HAsO3XeF2 [Pnma, no. 62]; ML-HSE06; estimated energy gap: 4.71 eV